| formula | symmetry | method | electron effective mass m* [m0] |
|---|---|---|---|
| NaCdAlP2 | P2/m | ML-r²SCAN, without spin-orbit coupling, over all directions | 0.34 |